ML estimates for known or invented materials (not simulated directly):

ML-r2SCAN+U and HSE06 predicts that GaMo2O4 [Pnma] has a total infrared intensity of 4869 km/mol. ML-DFT (r2SCAN) gives AlCo$_{2}$PTa$_{2}$ [I$\bar{4}$2d] a total infrared intensity of 4815 km/mol.